Q: What does ML-r2SCAN+rVV10 give for amorphous Zn0.48In0.27Ge0.25O1.39 (remark: a learned potential made the glass)?
A: The Young's modulus is 91 GPa.

Q: What does ML-r2SCAN+rVV10 give for amorphous Sn0.73Zn0.13Ge0.14O1.87 (remark: a learned potential made the glass)?
A: The Young's modulus is 117 GPa.

Task: estimate the ML-r2SCAN+rVV10 result for amorphous La0.75B0.25O1.5 (remark: a learned potential made the glass).
Answer: Young's modulus 76 GPa

Task: estimate the ML-r²SCAN result for amorphous Co75Zr14B11 (remark: a learned potential made the glass; the modulus is about 15% above a fully relaxed glass's).
Answer: Young's modulus 146 GPa

Q: What does ML-r2SCAN+rVV10 give for amorphous Sn36In36Ga14Mg14 oxide (remark: a learned potential made the glass)?
A: The Young's modulus is 119 GPa.

Q: What does ML-r2SCAN+rVV10 give for amorphous In0.53Al0.3Sn0.12Ga0.05O1.56 (remark: a learned potential made the glass)?
A: The Young's modulus is 120 GPa.

Q: What does ML-r2SCAN+rVV10 give for amorphous Al0.67Hf0.28O0.05 (2.441 g/cm3) (remark: a learned potential made the glass)?
A: The Young's modulus is 130 GPa.

Task: estimate the ML-r2SCAN+rVV10 result for amorphous Fe74Si26 at 2.086 g/cm³ (remark: a learned potential made the glass).
Answer: Young's modulus 171 GPa

Q: What does ML-r2SCAN+rVV10 give for amorphous Se0.46Ge0.4Te0.14 (remark: a learned potential made the glass)?
A: The Young's modulus is 22.5 GPa.

Q: What does ML-r2SCAN+rVV10 give for amorphous Si2NH2 (2.117 g/cm3) (remark: a learned potential made the glass)?
A: The Young's modulus is 81 GPa.

Q: What does ML-r2SCAN+rVV10 give for amorphous Si0.8Na0.2O1.7 (remark: a learned potential made the glass)?
A: The Young's modulus is 58 GPa.

Q: What does ML-r²SCAN give for amorphous W0.83B0.17 (remark: a learned potential made the glass; the modulus is about 15% above a fully relaxed glass's)?
A: The Young's modulus is 252 GPa.

Task: estimate the ML-r2SCAN+rVV10 result for amorphous Ti0.63Co0.37 (3.122 g/cm3) (remark: a learned potential made the glass).
Answer: Young's modulus 193 GPa

Task: estimate the ML-r2SCAN+rVV10 result for amorphous As24Se54Te22 (remark: a learned potential made the glass).
Answer: Young's modulus 15.5 GPa

Task: estimate the ML-r2SCAN+rVV10 result for amorphous La0.54Ti0.34Sr0.12O1.61 (remark: a learned potential made the glass).
Answer: Young's modulus 83 GPa

Q: What does ML-r2SCAN+rVV10 give for amorphous aluminum hafnium silicon oxynitride (Hf/(Al+Hf+Si) = 0.33, Si/(Al+Hf+Si) = 0.33, N/(N+O) = 0.5) (remark: a learned potential made the glass)?
A: The Young's modulus is 167 GPa.

Task: estimate the ML-r2SCAN+rVV10 result for amorphous Sb0.44Cr0.32H0.24 (2.647 g/cm3) (remark: a learned potential made the glass).
Answer: Young's modulus 91 GPa

Q: What does ML-r2SCAN+rVV10 give for amorphous B0.47Ca0.36N0.17 (2.564 g/cm3) (remark: a learned potential made the glass)?
A: The Young's modulus is 99 GPa.

Task: estimate the ML-r2SCAN+rVV10 result for amorphous silicon strontium oxynitride (Sr/(Si+Sr) = 0.22, N/(N+O) = 0.51) (remark: a learned potential made the glass).
Answer: Young's modulus 116 GPa

Task: estimate the ML-r2SCAN+rVV10 result for amorphous Ta75K13S12 oxide (remark: a learned potential made the glass).
Answer: Young's modulus 70 GPa

Q: What does ML-r2SCAN+rVV10 give for amorphous Te29La28P25Ge18 oxide (remark: a learned potential made the glass)?
A: The Young's modulus is 52.8 GPa.

Q: What does ML-r2SCAN+rVV10 give for amorphous Ba0.64Si0.18Zr0.18O1.36 (remark: a learned potential made the glass)?
A: The Young's modulus is 51.1 GPa.

Q: What does ML-r2SCAN+rVV10 give for amorphous Ta72Bi16Si12 oxide (remark: a learned potential made the glass)?
A: The Young's modulus is 80 GPa.

Q: What does ML-r2SCAN+rVV10 give for amorphous Si81Al19 oxynitride with 21% N (remark: a learned potential made the glass)?
A: The Young's modulus is 109 GPa.